| compound | symmetry | theory | electron band mass [m₀] |
|---|---|---|---|
| cubic As1 Ca3 N1 | No. 221 | ML-r2SCAN+rVV10 | 0.3 |
| K2LiBe2F7 | P-421m | ML-r²SCAN | 0.6 |
| monoclinic F6 Sn1 Ti1 | No. 9 | ML-r²SCAN | 13 |
| monoclinic Cl2 H13 P3 Se1 Si16 | No. 15 | ML-r2SCAN+rVV10 | 1.3 |
| K2RbGaAs2 | Ibam | ML-r2SCAN+rVV10 | 0.18 |
| AlHfBO5 | C2/m | ML-r²SCAN | 1.5 |
| tetragonal As1 In2 Li1 S2 | No. 119 | ML-r2SCAN+rVV10 | 0.16 |
| monoclinic F7 K5 Te1 Tl1 Y1 | No. 12 | ML-r²SCAN | 0.8 |
| cubic Bi12 C1 O20 | No. 197 | ML-r2SCAN, without spin-orbit coupling, over all directions | 0.8 |
| orthorhombic H17 I1 Mo14 O3 Se1 | No. 31 | ML-r2SCAN+rVV10 | 4 |
| monoclinic Ag2 Ba2 Ca1 In4 Te10 | No. 5 | ML-r2SCAN+rVV10 | 0.4 |
| trigonal Cl9 K3 Mg2 Sn1 | No. 164 | ML-r2SCAN+U+rVV10 | 0.8 |